1. orthorhombic In₂CaTe₄ in Cccm, no. 66: ML-r2SCAN+rVV10 ΔE_f -0.81 eV atom⁻¹
2. Na3CoH6 in Pnma: ML-r²SCAN ΔE_f -0.28 eV atom⁻¹